{"compound": "tetragonal Pb2TaRu5B2", "space_group": "P4/mbm, No. 127", "method": "ML-DFT-r2SCAN", "modulus of elasticity in shear [GPa]": 102}
{"compound": "orthorhombic HfTa2Sn3", "space_group": "Fmmm, No. 69", "method": "ML-DFT-r2SCAN", "modulus of elasticity in shear [GPa]": 69}